Estimated by a model fitted to DFT

Sc$_2$C(01$\bar{1}$1) [P$\bar{3}$m1] on a Lu$_2$Si$_2$O$_7$(110) [C2/m] substrate by ML-predicted r²SCAN+rVV10 (remark: this method failed a lab check: work of separation) -> interface separation energy 1.3 J/m2
TmAu(111) [Pm$\bar{3}$m] on an YCu$_5$(11$\bar{2}$1) [P6/mmm] substrate by ML-predicted r²SCAN+rVV10 -> interface separation energy 2.7 J/m2